Neural-network predictions (not simulated directly).

Sr2ZnTe3 (Pnma), (001) surface by ML-r²SCAN+rVV10 => ionization potential (IP) 4.90 eV